compound, symmetry, case, theory, remark, result
In2Ti4Gd4Sr4O21, P-1, "(1-12) surface, from the bulk band edges", ML-HSE06, -, E_vac − E_VBM 7.06 eV
"NaNbO3–LaAlO3 heterointerface, pseudomorphic on La0.5Bi0.5ScO3(001)", -, -, an ML model of a dielectric-dependent hybrid+SOC, this method failed a lab check, barrier height for holes going from NaNbO3 to LaAlO3 0.08 eV
amorphous InDyO3 on GaN, -, -, ML-r2SCAN with hybrid band edges, a learned potential made the glass; this method failed a lab check; 4f levels left out, conduction-edge offset (InDyO3 minus GaN) -0.54 eV
Si/ZnS0.4375Te0.5625 on Si(001), -, -, ML-HSE06+SOC, this method failed a lab check, barrier height for holes going from Si to ZnS0.4375Te0.5625 -0.18 eV
β-magnesium sulfate, -, -, ML-r2SCAN+U, -, direction-averaged coefficient of linear thermal expansion (CLTE) at 300 K 13.8 10⁻⁶/K
SnZrHf, P321, -, ML-r2SCAN, -, elastic shear modulus 54 GPa
Pb4SiS6, Cc, -, ML-DD-r2SCANH with spin-orbit coupling, -, estimated electronic band gap 2.29 eV
Pbca ZnSb(100) on Pn-3m SiC2N4(100), -, -, ML-r2SCAN+rVV10 with HSE06 band edges, -, barrier height for holes going from ZnSb to SiC2N4 2.38 eV
AuRb4Ge2Br, P2/m, -, ML-r2SCAN+rVV10, -, enthalpy of formation -0.71 eV/atom
1L arsenene/PdBi2, -, -, ML-r2SCAN+rVV10 with HSE06 band edges, this method failed a lab check, φ_Bn 0.50 eV
a-Ga–Te (37 at.% Ga and 63 at.% Te), -, -, ML-r2SCAN+D3, a learned potential made the glass, energy of formation -0.25 eV/atom
Hg2Cd2ZnSe5, I-4m2, "(001) surface, from the bulk band edges", ML-r2SCAN+rVV10, -, E_vac − E_VBM 5.39 eV
Y5Si3/GaN(000-1), -, -, ML-r2SCAN, -, specific interface energy γ_i 0.26 J/m²
CaMnO5P, Cc, 300 K, ML-r2SCAN+U, -, lattice thermal conductivity without isotope scattering 2.87 W m⁻¹ K⁻¹
"Nb–Ni–B metallic glass (60 at.% Nb, 24 at.% Ni and 16 at.% B)", -, -, ML-r2SCAN, a learned potential made the glass, gravimetric density 8.16 g/cm³
"ZnSSe (Se fraction 0.3125)–GaAsP (P fraction 0.875) heterointerface, pseudomorphic on GaAs(001)", -, -, ML-HSE06+SOC, this method failed a lab check, barrier height for holes going from ZnS0.6875Se0.3125 to GaAs0.125P0.875 -0.87 eV